Estimates from a network trained on simulations for possibly hypothetical materials (not simulated directly).

When the (010) surface of Ca4AuSb3 (space group Fdd2) is calculated with ML-r²SCAN, the surface energy per unit area is 0.60 J m⁻².

When RhGe on β-Ga2O3(100) is calculated with ML-r²SCAN with HSE06 band edges (remark: this method failed a lab check), the electron injection barrier is 0.58 eV.